ML-r²SCAN+rVV10 shifted to the HSE06 gap gives monoclinic Cl4Gd4Os (space group C2/c) a direct absorption onset at α = 1 μm⁻¹ of 1.09 eV. ML-r2SCAN gives monoclinic Au5Eu2F21 (space group P2/c) a r2SCAN band gap without spin-orbit coupling of 0.90 eV. ML-r2SCAN predicts that tetragonal Rh4YZn3 (space group P4/mmm) has an elastic modulus of 175 GPa. ML-r2SCAN gives tetragonal FGeMnRb (space group P4/nmm) (at a temperature of 300 K) a median phonon scattering time for heat-carrying modes of 7.9 ps. ML-r2SCAN predicts that tetragonal LiPb4Pd (space group I4/mcm) has a solar absorptivity of the opaque material of 28.6 %. ML-r²SCAN+rVV10 with HSE06 band edges gives a S atom occupying a F lattice site in triclinic F2O3Te2 (space group P-1) (in the growth limit that most favours this defect) (remark: further charges may be stable) a formation energy at the VBM for charge state 0 of 2.56 eV. ML-r²SCAN+rVV10 gives orthorhombic Ca2Pd3Rb6Se15U4 (space group Cmcm) a m_h* (DOS) of 4.3 m_e. ML-r²SCAN+rVV10 predicts that a film of orthorhombic BeAl2O4(100) on tetragonal InGaAs2(001) [zincblende (100)], fit 3 has an interface dipole of -0.56 eV. ML-r2SCAN predicts that monoclinic AcO4P (space group P21/c) has a r2SCAN band gap without spin-orbit coupling of 6.41 eV. ML-r2SCAN predicts that tetragonal Mg2Ni2RhY3Zn (space group P4mm) has a position of the reflectivity dip of 496 nm. ML-r2SCAN predicts that tetragonal BaCuGe3 (space group I4mm) has a smallest eigenvalue of the unscreened plasma frequency tensor of 2.26 eV. ML-r2SCAN predicts that Sc3Zn4Si4 (space group Immm) has a hyperbolic bandwidth of 0.000 eV. ML-r²SCAN+U gives orthorhombic Sr2Te4V (space group Pna21) a volume dependence of the magnetic moment, ∂ln m/∂ln V of 0.21. ML-r²SCAN+rVV10 gives triclinic Fe2Mo4Y3 (space group P-1) a saturation magnetization of 0.020 T. ML-r2SCAN gives monoclinic CaO6Sc5 (space group C2/m) a lowest plasma frequency ω_p of 4.29 eV. ML-r2SCAN gives monoclinic Cr3Ni3Pd (space group C2/m) a ρλ product along the best axis of 14.4 ×10⁻¹⁶ Ω m².